Estimates, from a fitted model

Columns: ML-estimated thermal conductivity [W/(cm K)]; ML-estimated highest zone-centre phonon frequency [THz]; ML-estimated volume per atom [Å³]
AgKTe | 0.0103, 4.32, 30.5
SnS<sub>0.85</sub>O<sub>0.15</sub> | 0.0101, 12.6, 24.0
Mg<sub>2</sub>Ge<sub>0.65</sub>Si<sub>0.35</sub> | 0.0386, 8.36, 21.5
MgGeP<sub>2</sub> | 0.215, 12.1, 21.9
MgSeO<sub>3</sub> | 0.0307, 24.5, 11.65
FeBi<sub>2</sub> | 0.054, 4.52, 23.6
Ni<sub>3</sub>As<sub>2</sub> | 0.151, 8.60, 13.18
In<sub>2</sub>Sr<sub>3</sub>As<sub>4</sub> | 0.0150, 6.58, 28.3
BaAl2SiSe6 | 0.0073, 14.7, 26.1
BaGeTe3 | 0.0058, 7.45, 35.3
Ag<sub>9</sub>TlSe<sub>5</sub> | 0.00194, 6.14, 21.7
Sc<sub>0.1</sub>Cr<sub>0.9</sub>O<sub>3</sub> | 0.0296, 31.5, 15.41
AgCrSe | 0.0094, 7.27, 18.59
BaAg<sub>2</sub>Ge<sub>0.99</sub>Sn<sub>0.01</sub>Se<sub>4</sub> [I222] | 0.0050, 8.29, 26.5
MgHfAs<sub>2</sub> | 0.062, 7.92, 20.4
TlVCaO<sub>4</sub> | 0.0166, 26.3, 15.97